ML estimates (not first-principles results):

Calculations on ScTaO4 (Pbcn) with ML-DFT-HSE06 yield a predicted band gap of 5.38 eV.

With ML-DFT-HSE06, we obtain for RbBa2IO6 (R-3) a predicted band gap of 4.77 eV.

With ML-DFT-HSE06, we obtain for PbRa2O4 (C2/m) a predicted band gap of 2.31 eV.

Calculations on Si15O8N14 (Cmc21) with ML-DFT-HSE06 yield a predicted band gap of 4.60 eV.

With ML-DD-r²SCANH, we obtain for NiHfO3 (Pbcn) a predicted band gap of 5.08 eV.

Calculations on Li7NbO6 (Ima2) with an ML model of an optimally tuned hybrid with spin-orbit coupling yield a predicted band gap of 6.60 eV.

Calculations on Cs4USn2I10Br6 (Cm) with ML-DFT-HSE06 yield a predicted band gap of 1.22 eV.

Calculations on PtSe (P63mc) with ML-DFT-HSE06 yield a predicted band gap of 0.00 eV.

With ML-DFT-HSE06, we obtain for AgBe2YO4 (R-3m) a predicted band gap of 3.47 eV.

Calculations on KSbTe2 (R-3m) with ML-DFT-HSE06 yield a predicted band gap of 1.31 eV.

Calculations on Cs2PaBr5F (I4mm) with ML-DFT-HSE06 yield a predicted band gap of 3.52 eV.

With ML-DFT-HSE06, we obtain for Na2Sr4Y2Mg3H22 (P1) a predicted band gap of 3.22 eV.

Calculations on MoBaAu2Ti2O6 (P-1) with ML-DFT-HSE06 yield a predicted band gap of 0.06 eV.

Calculations on Ba5Sb2Te2 (P-1) with ML-G0W0 with spin-orbit coupling yield a predicted band gap of 1.69 eV.

With ML-DFT-HSE06, we obtain for Mg2PdF6 (P42/mnm) a predicted band gap of 4.24 eV.

Calculations on AgBe2AlTe4 (P-43m) with ML-G0W0 with spin-orbit coupling yield a predicted band gap of 2.52 eV.

With ML-DFT-HSE06, we obtain for B2H8Pt6Rh2N2O19 (P-1) a predicted band gap of 2.40 eV.

Calculations on BaCuScSe3 (Cmcm) with ML-DFT-HSE06 yield a predicted band gap of 1.46 eV.

With ML-DFT-HSE06, we obtain for LaNa(CO3)2 (Pmc21) a predicted band gap of 6.63 eV.

With ML-DFT-HSE06, we obtain for BaSrLaAlSe5 (Fmmm) a predicted band gap of 1.99 eV.

Calculations on Pb7Ga16CrO16Se16 (C2) with ML-HSEsol yield a predicted band gap of 1.98 eV.

Calculations on Ba3Ta2S8 (P-1) with ML-DFT-HSE06 yield a predicted band gap of 2.03 eV.

Calculations on Cs2Fr2B10O17 (C2/c) with ML-DFT-HSE06 yield a predicted band gap of 6.33 eV.

With ML-DFT-HSE06, we obtain for Zn5Ge2N6 (C222) a predicted band gap of 2.06 eV.